Estimates for ideal, clean interfaces

Q: What does surrogate r2SCAN+rVV10 give for tetragonal MoSi2(001) on hexagonal TaB2(10-11)?
A: The interface separation energy is 2.63 J m⁻².

Task: estimate the surrogate r2SCAN+rVV10 result for Pm-3m ThTe(110) on I-4 ZnGa2Se4(100) (remark: this method failed a lab check: work of separation).
Answer: interface separation energy 1.04 J m⁻²

Task: estimate the surrogate r2SCAN+rVV10 result for cubic ScPtSb(100) on tetragonal TlInTe2(211).
Answer: interface separation energy 1.02 J m⁻²

Q: What does surrogate r2SCAN+rVV10 give for cubic Cs2TeCl6(110) on rhombohedral LaSb5O12(10-14)?
A: The interface separation energy is 0.34 J m⁻².

Q: What does surrogate r2SCAN+rVV10 give for body-centered tetragonal In(101) on orthorhombic IrGe(001)?
A: The interface separation energy is 1.89 J m⁻².

Task: estimate the surrogate r2SCAN+rVV10 result for Ga(010) on top of TiO2(001) (brookite structure) (remark: this method failed a lab check: a work of adhesion's change between two substrates).
Answer: work of interfacial separation per unit area 0.75 J m⁻²

Task: estimate the surrogate r2SCAN+rVV10 result for P63/mmc Hf(0001) on R-3m PdCoO2(01-15).
Answer: interface separation energy 4.98 J m⁻²

Q: What does surrogate r2SCAN+rVV10 give for hexagonal V2AlC(0001) on C40 NbGe2(10-10)?
A: The interface separation energy is 3.91 J m⁻².

Task: estimate the surrogate r2SCAN+rVV10 result for orthorhombic PdSi(011) on hexagonal Nb2AlC(0001).
Answer: interface separation energy 3.94 J m⁻²

Q: What does surrogate r2SCAN+rVV10 give for I4/mmm In(001) on Fm-3m Co2MnSi(110)?
A: The interface separation energy is 2.17 J m⁻².

Task: estimate the surrogate r2SCAN+rVV10 result for orthorhombic In4Se3(100) on rock-salt LiF(100).
Answer: interface separation energy 0.32 J m⁻²

Q: What does surrogate r2SCAN+rVV10 give for I4/mcm Fe2B(001) on P63/mmc C(0001)?
A: The interface separation energy is 1.01 J m⁻².